At the ML-r2SCAN with HSE06 band edges level, V3Ir in contact with Si(110) (remark: this method failed a lab check) shows an n-type Schottky barrier of 0.6 eV.

At the ML-r2SCAN+rVV10 level, Ba2ZrSc2PtSe8 [#36] shows an electron band mass of 0.8 m_0.

At the ML-r2SCAN+rVV10 with HSE06 band edges level, rhombohedral InGaZnO4(11-20)/cubic CdTe(110) shows a VBO (InGaZnO4 relative to CdTe) of -1.9 eV.

According to ML-r2SCAN+rVV10, Y3Ru3InGa8 [#221] has a K0 of 117 GPa.

At the ML-DFT (r2SCAN) level, SrRuF6 [#166] shows a predicted VBM–CBM gap of 0.6 eV.

According to ML-r2SCAN+rVV10, amorphous B76Al24 oxide (remark: a learned potential made the glass) has an energy of formation from the elements of -2.7 eV atom⁻¹.

According to ML-r2SCAN+D3, melt-quenched amorphous As50Ge18Te32 (remark: a learned potential made the glass) has a predicted band gap excluding tail states of 1.1 eV.

At the ML-r2SCAN+rVV10 level, the tugarinovite-structured WO2(111)–Ru(0001) interface (remark: this method failed a lab check) shows a work of separation of 2.5 J m-2.

According to ML-r2SCAN+rVV10, amorphous Se oxynitride with 74% N (remark: a learned potential made the glass) has an energy of formation from the elements of -0.2 eV atom⁻¹.

According to ML-DFT (r2SCAN), Y7Al15VFe14Au35 [P3m1] has a plasma frequency of 2.7 eV.

According to ML-DFT (r2SCAN), Mg6NbIn3Co6 [Pmmm] has a K0 of 75 GPa.

According to ML-r2SCAN+rVV10, amorphous B59Si41 oxynitride with 59% N (remark: a learned potential made the glass) has a ρ of 2.3 g/cm^3.

According to ML-DFT (r2SCAN), CaMg4Au2 [#136] has a plasma frequency of 5.1 eV.

At the ML-DFT (r2SCAN) level, the (10-10) TmYO2Cl2 surface [#156] (remark: 4f levels left out) shows an IP of 7.1 eV.

At the ML-r2SCAN+rVV10 level, La12GeBi7Se2 [#20] shows a plasma frequency of 1.7 eV.

According to ML-r2SCAN+rVV10 with HSE06 band edges, the Sb_Sn defect in InSnS3 [#148] (remark: further charges may be stable) has an E(+/0) - E_VBM of 0.9 eV.

At the ML-DFT (r2SCAN) level, MgY3Co8 [#160] shows a G of 28 GPa.

According to ML-r2SCAN+rVV10, cubic V3Si(110) deposited on hexagonal Ru(10-10), lattice match 2 (remark: this method failed a lab check) has a work of separation of 6.3 J m-2.

At the ML-r2SCAN+rVV10 level, tetragonal Bi2O2Te(101) deposited on tetragonal BaAu2O4(100) (remark: this method failed a lab check) shows a work of separation of 1.6 J m-2.

At the ML-DFT (r2SCAN) level, La6Mg4Sc3Ge6Pt8 [Cmmm] shows a G of 42 GPa.

According to ML-DFT (r2SCAN), amorphous Sr87Mg13 oxide (remark: a learned potential made the glass) has a low-frequency dielectric constant of 14.

At the ML-hybrid DFT (HSE06) level, the Si_Ga defect in Lu3Ga5O12 [#230] (remark: further charges may be stable) shows an E(+/0) - E_VBM of 5.3 eV.

According to ML-DFT (r2SCAN), amorphous Fe64N36 (remark: a learned potential made the glass) has an energy of formation from the elements of 0.1 eV atom⁻¹.

At the ML-DFT (r2SCAN) level, amorphous Al45Hf44Ir11 oxide (remark: a learned potential made the glass) shows a low-frequency dielectric constant of 14.

At the ML-r2SCAN with HSE06 band edges level, Zn vacancy in Cu2ZnSiS4 [I-42m] (in the growth that favours it most) (remark: further charges may be stable) shows a formation energy with the Fermi level at midgap of 0.1 eV.

According to ML-DFT (r2SCAN), Mo with N in solid solution (550 K) has a GB segregation free energy of -2.2 eV.

According to an ML model of a dielectric-dependent hybrid + SOC, the interface of SrTiO3 with YInO3, (001) orientation, at the in-plane lattice constant of BaHf0.75Ti0.25O3 (remark: this method failed a lab check) has a VBO (SrTiO3 relative to YInO3) of 0.4 eV.

According to ML-r2SCAN+rVV10, Pb3GeS4 [#31] (at 300 K) has a lattice contribution to thermal conductivity in the isotopically pure limit of 1.0 W/(m·K).

At the ML-DFT (r2SCAN) level, La4Ga3 [#148] shows a formation energy from the elements of -0.5 eV atom⁻¹.

According to ML-r2SCAN, quasi-harmonic to first order, Ga16Sb15Se [#217] has a mean linear thermal expansion coefficient at room temperature from r2SCAN of 7 ppm/K.

According to an ML model of a calculation of effective masses (r2SCAN on HSE06's structure, without spin-orbit coupling), Zn3S2Cl2 [#115] has a ⟨mh*⟩ of 1.1 m_0.

At the ML-r2SCAN+rVV10 level, Tl15ReSe16S8 [P1] shows a G of 5 GPa.